Output of a DFT surrogate (not calculations)

| formula | theory | remark | zero-frequency dielectric constant |
|---|---|---|---|
| amorphous Al20.1Hf16.4Si4.5O33N26 | ML-DFT (r2SCAN) | a learned potential made the glass | 14.6 |
| amorphous IGTO (Ga:In:Sn = 58:26:16) | ML-DFT (r2SCAN) | a learned potential made the glass | 13.3 |
| amorphous Ta/Mg-doped Al2O3 (17 cation % Ta and 7 cation % Mg) | ML-DFT (r2SCAN) | a learned potential made the glass | 10.4 |
| amorphous Ba-La-Te-W-O (cation ratio Ba:La:Te:W = 61:15:13:11) | ML-DFT (r2SCAN) | a learned potential made the glass | 15.6 |
| amorphous Si31.7Zr4.3O48N16 | ML-DFT (r2SCAN) | a learned potential made the glass | 6.14 |
| amorphous Zn83Sc13La4 oxide | ML-DFT (r2SCAN) | a learned potential made the glass | 14.1 |
| amorphous Si52Mo48 oxide | ML-DFT (r2SCAN) | a learned potential made the glass | 6.88 |
| amorphous Ta-Nb-Ge-O (cation ratio Ta:Nb:Ge = 75:16:9) | ML-DFT (r2SCAN) | a learned potential made the glass | 18.3 |
| amorphous silicon-arsenic-antimony-selenium (13 at.% Si, 48 at.% As, 10 at.% Sb and 29 at.% Se) | ML-DFT (r2SCAN) | a learned potential made the glass | 13.1 |
| amorphous germanium-arsenic-selenium-sulfur (39 at.% Ge, 13 at.% As, 43 at.% Se and 5 at.% S) | ML-DFT (r2SCAN) | a learned potential made the glass | 14.8 |
| amorphous Sn37Se63 | ML-DFT (r2SCAN) | a learned potential made the glass | 24.2 |
| amorphous yttrium-boron-hydrogen (29 at.% Y, 51 at.% B and 20 at.% H, density 1.821 g/cm³) | ML-DFT (r2SCAN) | a learned potential made the glass | 13.5 |